Machine-learning estimates, not calculations

formula & functional & remark & work of separation [J/m²] \\
\hline
cubic VIr3(100) on hexagonal Ta2GaC(0001) & estimated r²SCAN+rVV10 & - & 6.82 \\
Pmmn RuB2(100) on Pnma PbCl2(101) & estimated r²SCAN+rVV10 & this method failed a lab check: work of separation & 0.86 \\
tetragonal Ta3B2(111) on cubic thorium(100) & estimated r²SCAN+rVV10 & - & 3.55 \\
P63/mmc TaS2(0001) on Pnma PrScO3(001) & estimated r²SCAN+rVV10 & this method failed a lab check: work of separation & 0.97 \\
rhombohedral PtCoO2(0001) on hexagonal ZrNi3(10-10) & estimated r²SCAN+rVV10 & - & 5.8 \\
Pmmn Ag3Sn(100) on C2/m MnPS3(001) & estimated r²SCAN+rVV10 & this method failed a lab check: work of separation & 0.43 \\
orthorhombic scandium digermanide (010) on monoclinic Co2Al9(001) & estimated r²SCAN+rVV10 & - & 2.92 \\
osmium(0001)/TiO2-ended cubic perovskite-structured barium titanate (001) stack & estimated r²SCAN+rVV10 & this method failed a lab check: a work of adhesion's change between two substrates & 2.12 \\
orthorhombic nickel germanide (101) on hexagonal yttrium disilicide (10-11) & estimated r²SCAN+rVV10 & - & 2.38 \\
cubic VRh3(100) on cubic iridium(100) & estimated r²SCAN+rVV10 & - & 7.51 \\
cubic ruthenium aluminide (110) on cubic rhodium(100) & estimated r²SCAN+rVV10 & - & 4.84 \\
Pmc21 ScAlN2(010) [wurtzite (10-10)] on R-3m YOF(0001) & estimated r²SCAN+rVV10 & - & 1.04 \\
rhombohedral Pt2Te3(0001) on rhombohedral thorium(IV) nitride (01-15) & estimated r²SCAN+rVV10 & this method failed a lab check: work of separation & 0.73 \\
rhombohedral gallium oxide (0001) on cubic lithium oxide (111) & estimated r²SCAN+rVV10 & - & 1.64 \\
hexagonal chromium disilicide (10-10) on orthorhombic strontium hydride (100) & estimated r²SCAN+rVV10 & - & 1.68 \\
tetragonal dinickel boride (211) on cubic trinickel silicide (100) & estimated r²SCAN+rVV10 & - & 4.72 \\
lanthanum(001)/antifluorite-structured sodium oxide (111) stack & estimated r²SCAN+rVV10 & this method failed a lab check: a work of adhesion's change between two substrates & 0.95 \\
P6/mmm YbSi2(11-21) on P-3m1 ZrTe2(0001) & estimated r²SCAN+rVV10 & - & 0.87 \\
Pnma Ir2Si(010) on Pm-3m LaZn(110) & estimated r²SCAN+rVV10 & - & 3.58 \\
orthorhombic CaNb2O4(010) on orthorhombic magnesium niobate (100) & estimated r²SCAN+rVV10 & - & 3.12 \\
tetragonal zirconium trialuminide (001) on hexagonal molybdenum monocarbide (10-10) & estimated r²SCAN+rVV10 & - & 4.57 \\
rhombohedral Bi4Se3(0001) on monoclinic niobium diantimonide (20-1) & estimated r²SCAN+rVV10 & - & 0.54 \\
P4/mbm Nb3Si2(110) on P6/mmm YCu5(10-10) & estimated r²SCAN+rVV10 & - & 3.52 \\
hexagonal zirconium(10-11) on orthorhombic bismuth tantalate (100) & estimated r²SCAN+rVV10 & this method failed a lab check: work of separation & 3.63 \\